These notes report only estimates from a machine-learned model of what the named methods would give, not calculations or measurements. Some random noise has been added.

According to surrogate HSE06, the pair binding energy (neutral defects, positive if bound) for a copper–silicon defect pair (Cu<sub>i</sub>–Si<sub>O</sub>) in tetragonal GeO<sub>2</sub> equals 1.3 eV.
In surrogate HSE06, the binding energy associated with one lithium atom in place of a host Mo atom immediately neighbouring tungsten substituting for Mo in MoS$_{2}$ monolayer (remark: all defects neutral) is about 0.8 eV.
With the surrogate HSE06 functional, the complex binding energy (positive if bound) for neutral defects for the As-Li pair (As<sub>O</sub>–Li<sub>i</sub>) in tetragonal SrTiO<sub>3</sub> (I4/mcm, #140) works out to 2.44 eV.
Applied to a Pt-on-Zn substitution adjacent to a Fe-on-Zn substitution in zinc-blende ZnS, surrogate HSE06 gives the complex binding energy (isolated defects minus complex) for neutral pair from neutral constituents as about 1.5 eV.
The surrogate HSE06 result for the pair binding energy for neutral pair from neutral constituents (energy cost of separating the pair) of La on Zn's site next to Li on Zn's site in InGaZnO4 (P2/m, an ordered alloy) is 3.1 eV.
We report the surrogate HSE06 E_bind (neutral defects, > 0 is attractive) for the complex formed by an As-for-N substitution and the S interstitial in c-boron nitride as 2.2 eV.
In the surrogate HSE06 description of Te on C's site next to Te on C's site in 4H-SiC (P63mc), the binding energy E$_b$ for neutral pair from neutral constituents (positive = bound) is -0.62 eV.
The binding energy (positive if they attract) (between neutral defects) for a pair made of the Zr interstitial and Si on the O site in zinc oxide (ZnO), according to surrogate HSE06, is about 2.2 eV.
For Mg on B's site next to Na on B's site in cubic BAs (F-43m), we find the surrogate HSE06 complex binding energy for neutral defects (energy released on pairing) to be 0.7 eV.
If surrogate HSE06 is used for the hydrogen–hydrogen complex (H_O–Hᵢ) in hexagonal La₂O₃ (P3̄m1, No. 164), the resulting association energy (positive if bound) for neutral defects is 2.91 eV.
Modelling a vacancy–platinum defect pair (v<sub>O</sub>–Pt<sub>Ce</sub>) in fluorite cerium dioxide with surrogate HSE06, one finds that the binding energy of the complex (> 0 is attractive) for neutral pair from neutral constituents is 0.9 eV.
Density functional theory with surrogate HSE06 puts the binding energy (positive if they attract) (between neutral defects) for interstitial Cu next to interstitial H in zinc-blende GaSb (F-43m) at 1.44 eV.
With surrogate HSE06, the binding energy of the complex (energy cost of separating the pair) for neutral pair from neutral constituents for a nearest-neighbor Sb_B–Hf_i pair in cubic BAs is -0.66 eV.
If you need the binding energy of the complex for neutral defects (energy cost of separating the pair) for an Ag–Cr defect pair (Ag_i–Cr_Cu) in cuprite Cu2O, surrogate HSE06 gives 1.9 eV.
With surrogate HSE06, the complex binding energy (positive if bound) for neutral pair from neutral constituents for the S(i)–Br(O) complex in monoclinic HfZrO4 (Pc, no. 7, ordered alloy) is 2.7 eV.
The surrogate HSE06 number for the pair binding energy for neutral pair from neutral constituents (positive = bound) of the germanium-niobium pair (Ge_W–Nb_W) in 2H-WSe2 is -0.2 eV.
With surrogate HSE06, the complex binding energy (neutral defects, > 0 is attractive) for arsenic on the oxygen site adjacent to platinum at an interstitial site in anatase titanium dioxide (No. 141) is 2.7 eV.
Question: For Ag in an interstitial position neighboring F in an interstitial position (Ag_i–F_i) in cubic diamond (C), what is the binding energy (positive if they attract) (between neutral defects) in surrogate HSE06? Answer: about 4.7 eV.
